# ML estimates for known or invented materials (not calculations)

compound, space group, theory, n
MgTi₂Be₂Cd₅S₆O₆, "P1, triclinic", ML-HSE06 hybrid DFT, 2.21
Hf₂(SiN₂)N₂, "P-3m1, trigonal", ML-HSE06 hybrid DFT, 2.51
Zn₆SbAs₂N₉, "Cmc2₁, orthorhombic", "ML-r²SCAN, of the electrons alone, at long wavelengths", 2.48
Sc₂Ti₃O₉, "P-1, triclinic", ML-HSE06 hybrid DFT, 2.24
RaTi₅SiO₁₃, "P2₁/c, monoclinic", ML-HSE06 hybrid DFT, 2.12
LiCoTiGeO₆, "Cm, monoclinic", "ML-r²SCAN, of the electrons alone, at long wavelengths", 2.30
Ca6Mo3N8, P321, "ML-r²SCAN, of the electrons alone, at long wavelengths", 2.95
In3LiF6, Fmmm, ML-HSE06 hybrid DFT, 1.84
NiBeO₂, "I-4, tetragonal", "ML-r²SCANh, of the electrons alone, at long wavelengths", 2.01
CaScSb₃Mo₃Se₁₀, "R-3, rhombohedral", ML-r²SCAN and r²SCAN+rVV10, 3.65
Cs₂Te₂, "Pbam, orthorhombic", ML-HSE06 hybrid DFT, 2.22
K₂Pd₃Se₄, "Fddd, orthorhombic", ML-HSE06 hybrid DFT, 2.65
Cs₂TlMnF₆, "I4/mmm, tetragonal", ML-HSE06 hybrid DFT, 1.639
YGaO3, P63cm, ML-r2SCAN meta-GGA, 1.97
BaCuNbO4, C2/m, ML-r²SCAN+U and HSE06, 1.90
LaMg₂TaO₆, "P2₁, monoclinic", "ML-HSE06, on the structure from r²SCAN, of the electrons alone, at long wavelengths", 1.96
Ni₃TiSn₂O₉, "P-3m1, trigonal", ML-HSE06 hybrid DFT, 2.14
SnSrTe₂, "R-3m, rhombohedral", ML-HSE06 hybrid DFT, 3.14
ScMo₂SbO₉, "C2/c, monoclinic", ML-r2SCAN meta-GGA, 1.98
Sr₃ThSe₇, "Imm2, orthorhombic", ML-r²SCAN and r²SCAN+rVV10, 2.51
CaScCF, P4/nmm, ML-r2SCAN meta-GGA, 2.73
MgNiB2F10, C2/c, ML-HSE06 hybrid DFT, 1.376
GdNbO₄ (gadolinium orthoniobate), "P-1, triclinic", ML-r2SCAN meta-GGA, 2.15
SrNiIrO₆, "P2/c, monoclinic", ML-HSE06 hybrid DFT, 2.67
CO (carbon monoxide), "Fm-3m, cubic", ML-HSE06 hybrid DFT, 1.551
Ca₃Ni₁₁O₁₆, "P2, monoclinic", ML-PBEsol+U, 3.03
Zn₂GeO₄ (zinc orthogermanate), "Pbca, orthorhombic", "ML-r²SCANh, of the electrons alone, at long wavelengths", 1.85
bradleyite (Na₃Mg(CO₃)(PO₄)), -, ML-r²SCAN+U and HSE06, 1.501
K₂Te₃O₇, "P-1, triclinic", "ML-r²SCANh, of the electrons alone, at long wavelengths", 1.82
Ag2HfSiO5, Cmcm, ML-HSE06 hybrid DFT, 1.96
Pb₂Fe₂OS₂F₂, "I4/mmm, tetragonal", ML-HSE06 hybrid DFT, 2.54
Ba₂AsO₃N, "Pnma, orthorhombic", ML-r2SCAN meta-GGA, 1.94